Predictions of a model fitted to DFT for real and hypothetical materials (not simulated directly).

[ML-r2SCAN] Na3InGa2S6 (P3m1): bulk modulus K = 45.9 GPa
[ML-r2SCAN+U] tetragonal Li2V2MoCl9 (I-4, no. 82): conduction-band effective mass = 10.0 mₑ
[ML-PBEsol] tetragonal Nb6Ga6PdRu3 (P4mm, no. 99): bulk modulus K = 188 GPa
[ML-r2SCAN+rVV10] AgMg(110) on a SrF2(111) (fluorite type) substrate (remark: this method failed a lab check): reversible work per unit area to separate the interface into two free surfaces = 0.51 J/m²
[ML-r2SCAN+rVV10] glassy Ga0.58As0.22Ge0.1In0.1 (remark: a learned potential made the glass): tensile modulus = 63 GPa
[ML-r2SCAN] FeRh6Pt (P4/mmm), (101) surface: WF = 4.66 eV
[ML-r2SCAN] hexagonal La2Mg3InAl5 (P-6m2, no. 187): ħω_p = 3.03 eV
[ML-r2SCAN] Sc2TiPt9 (P4/mmm): estimated energy gap = 0.00 eV
[ML-r2SCAN] interface between W2B and c-BN(001): interface energy = 4.54 J/m²
[ML-r2SCAN with HSE06 band edges] interface between Nb2AlC and InGaAs2(001) (remark: this method failed a lab check): Schottky barrier height for electrons = -0.22 eV
[ML-r2SCAN with HSE06 band edges] PtSi on 6H-SiC(000-1) (remark: this method failed a lab check): Schottky barrier height for electrons = 1.24 eV
[ML-r2SCAN] monoclinic LiTaN2 (P2/c, no. 13), neutral Vac_N, N-rich: defect formation energy = 3.25 eV
[ML-r2SCAN] hexagonal Ru (P6_3/mmc, no. 194), dilute Ir solute: solution energy E_sol (elemental solute reference) = -0.06 eV
[ML-HSE06] trigonal CaTi4NbMoO12(11-22) slab (P3m1, no. 156), from the bulk band edges: VBM depth below vacuum = 4.53 eV
[ML-r2SCAN] cubic KCa3Si4O12(310) slab (Im-3m, no. 229): surface energy σ = 0.92 J/m²
[ML-r2SCAN] Sc2Zr2Ta7C9 (R-3m): bulk modulus K = 249 GPa